Y3BiWO9 [P63]'s ML-estimated lattice constant c is 9.88 Å.